Approximate values from a learned model for real and hypothetical materials.

We ran ML-r²SCAN+rVV10 on amorphous Ta92Mg8 oxide (remark: a learned potential made the glass) and found that its modulus of elasticity in tension is 94 GPa.
When amorphous Y2O3-Ga2O3-Nb2O5 (molar ratio 51:30:19) is calculated with ML-r²SCAN+rVV10 (remark: a learned potential made the glass), the modulus of elasticity in tension is 109 GPa.
When amorphous Si0.53Al0.47O1.22N0.36 is calculated with ML-r²SCAN+rVV10 (remark: a learned potential made the glass), the modulus of elasticity in tension is 137 GPa.
We ran ML-r²SCAN+rVV10 on amorphous Ge24S68Te8 (remark: a learned potential made the glass) and found that its modulus of elasticity in tension is 13.1 GPa.
We ran ML-r²SCAN+rVV10 on amorphous B2O3-Al2O3-ZrO2 (molar ratio 59.1:14.8:26.1) (remark: a learned potential made the glass) and found that its modulus of elasticity in tension is 59 GPa.
When amorphous Ta58Hf37Sc5 oxide is calculated with ML-r²SCAN+rVV10 (remark: a learned potential made the glass), the modulus of elasticity in tension is 111 GPa.
We ran ML-r²SCAN+rVV10 on amorphous Te59Se23Ge18 (remark: a learned potential made the glass) and found that its modulus of elasticity in tension is 17.7 GPa.
When amorphous Si0.61Mg0.39O0.77N0.56 is calculated with ML-r²SCAN+rVV10 (remark: a learned potential made the glass), the modulus of elasticity in tension is 145 GPa.
When amorphous Ta62H16C15N7 at 2.347 g/cm³ is calculated with ML-r²SCAN+rVV10 (remark: a learned potential made the glass), the modulus of elasticity in tension is 231 GPa.
We ran ML-r²SCAN+rVV10 on amorphous Al0.52La0.48O0.91N0.39 (remark: a learned potential made the glass) and found that its modulus of elasticity in tension is 102 GPa.
When amorphous Ta48C27Al25 (ρ = 2.112 g/cm³) is calculated with ML-r²SCAN+rVV10 (remark: a learned potential made the glass), the modulus of elasticity in tension is 188 GPa.
We ran ML-r²SCAN+rVV10 on amorphous In2O3-MgO (molar ratio 57.5:42.5) (remark: a learned potential made the glass) and found that its modulus of elasticity in tension is 113 GPa.
We ran ML-r²SCAN+rVV10 on amorphous Ga2O3-In2O3-SnO2 (31.7 mol% Ga2O3 and 30.9 mol% In2O3, balance SnO2) (remark: a learned potential made the glass) and found that its modulus of elasticity in tension is 117 GPa.
When amorphous Ta54Ca46 is calculated with ML-r2SCAN (remark: a learned potential made the glass; the modulus is about 15% above a fully relaxed glass's), the modulus of elasticity in tension is 36.6 GPa.
When amorphous Si48Bi45Ta7 oxide is calculated with ML-r²SCAN+rVV10 (remark: a learned potential made the glass), the modulus of elasticity in tension is 57 GPa.
When amorphous W51Se49 oxide is calculated with ML-r²SCAN+rVV10 (remark: a learned potential made the glass), the modulus of elasticity in tension is 37.1 GPa.
We ran ML-r²SCAN+rVV10 on amorphous Y62Si38 oxynitride with 7% N (remark: a learned potential made the glass) and found that its modulus of elasticity in tension is 104 GPa.
We ran ML-r²SCAN+rVV10 on amorphous Te oxynitride with 48% N (remark: a learned potential made the glass) and found that its modulus of elasticity in tension is 39.6 GPa.
We ran ML-r²SCAN+rVV10 on amorphous Sb17Sr6Se47Al30 (remark: a learned potential made the glass) and found that its modulus of elasticity in tension is 36.1 GPa.
We ran ML-r²SCAN+rVV10 on amorphous N76Al16Ca8 oxide (remark: a learned potential made the glass) and found that its modulus of elasticity in tension is 41.5 GPa.
When amorphous Te80S13Sb7 is calculated with ML-r²SCAN+rVV10 (remark: a learned potential made the glass), the modulus of elasticity in tension is 19.1 GPa.
We ran ML-r²SCAN+rVV10 on amorphous Y0.72Si0.18B0.1O0.73N0.57 (remark: a learned potential made the glass) and found that its modulus of elasticity in tension is 110 GPa.
We ran ML-r²SCAN+rVV10 on amorphous Ge10Sb50Se40 (remark: a learned potential made the glass) and found that its modulus of elasticity in tension is 24.9 GPa.
When amorphous Al2O3-MgO-ZnO (molar ratio 25:38.7:36.2) is calculated with ML-r²SCAN+rVV10 (remark: a learned potential made the glass), the modulus of elasticity in tension is 117 GPa.